Machine-learning estimates, not calculations

Q: What does estimated r2SCAN give for C atom at an interstitial site, q = +2 in rutile GeO2?
A: The migration barrier is 1.54 eV.